1. Bi2 Sn1 Sr1 in P4/mmm: ML-DFT-r2SCAN shear modulus μ 13.9 GPa
2. In1 La1 Mn1 Te3(013) in Pnma: ML-DFT-r2SCAN CO adsorption energy (r2SCAN) -0.50 eV
3. Hf2PdHg3 in P4mm: ML-DFT-r2SCAN predicted E_gap 0.00 eV
4. melt-quenched amorphous Si0.52Mg0.48OxNy (N/(N+O) = 0.08): ML-DFT-r2SCAN (remark: a learned potential made the glass) predicted band gap including tail states 3.70 eV
5. Ni(111) on CoSi(001) (FeSi structure): ML-r2SCAN+rVV10 (remark: this method failed a lab check) ideal work of separation (W_sep) 4.07 J/m²
6. amorphous SiO2/HfO2 with an oxide layer of 75% Sc and 25% V: ML-DFT-r2SCAN (remark: a learned potential made the glass; this method failed a lab check; the HfO2 is largely crystalline) change in threshold voltage -0.151 V
7. melt-quenched amorphous Mg0.59Si0.36Ti0.05O1.41: an ML model of a learned potential mass density 2.78 g/cm^3
8. ordered Na0.5Li0.5VO3 in P-1: ML-DFT-r2SCAN (remark: without LO-TO splitting) highest optical phonon frequency at Γ 989 1/cm
9. melt-quenched amorphous Ge41Se31Si28: ML-r2SCAN with HSE06's shift (remark: a learned potential made the glass; this method failed a lab check) predicted Tauc-plot optical bandgap 0.91 eV
10. Hg2 K1 S4 Tl1 in Pmn2_1: ML-r2SCAN+rVV10 conduction-band effective mass 0.191 m_0
11. diamond (111) covered by Hf2Si: ML-r2SCAN with HSE06 band edges (remark: this method failed a lab check) n-type Schottky barrier 4.12 eV
12. NbNi3 on GaN(000-1): ML-DFT-r2SCAN interfacial energy 1.93 J/m²
13. B(NO3)3·6H2O in C2/c: ML-r2SCAN+rVV10 conduction-band effective mass 16.1 m_0
14. Hg1 In1 Sb1 Te1(11-20) in R3m: ML-DFT-r2SCAN E_vac − E_VBM 4.96 eV
15. B6 H24 Nd1 Sc1 in Fm-3: ML-DFT-HSE06 (remark: 4f levels left out) predicted E_gap 5.31 eV
16. Be14Cd7Bi3 in Amm2: ML-DFT-r2SCAN plasma energy ħω_p 4.26 eV
17. Ru host with Bi solute at T = 600 K: ML-DFT-r2SCAN GB segregation free energy -1.05 eV
18. Li1 O2 Ti1(010) in Pmmn: an ML model of the study of adsorption in HSE06 (starting from r2SCAN+rVV10's structures) oxygen adsorption energy calculated with the HSE06 hybrid functional -0.97 eV
19. Al5 Au2 Ca1 Pd1 in C2, aluminum vacancy migration, path: the easiest: ML-r2SCAN on a learned potential's paths diffusion barrier 0.92 eV
20. S3 Y4 in R-3m: ML-DFT-r2SCAN predicted E_gap 0.00 eV
21. C2 Mo2 Ta1 Ti1 in P6_3/mmc, Mo–Ti exchange defect, charge: 0: ML-DFT-r2SCAN close anti-site pair energy 0.32 eV
22. Cd2 Mn4 P4 Sn3 in C2/m: ML-DFT-r2SCAN bulk elastic modulus 50.8 GPa
23. ordered Al1.5In0.5GeO5 in I4_1/amd, beryllium atom occupying an aluminum lattice site (Be_Al): ML-r2SCAN with HSE06 band edges (remark: further charges may be stable) charge-state transition level (+1/0) referenced to the VBM 0.78 eV
24. CoSi2 (111)/ML InSe junction: ML-r2SCAN+rVV10 Wad (unrelaxed) 0.32 J/m²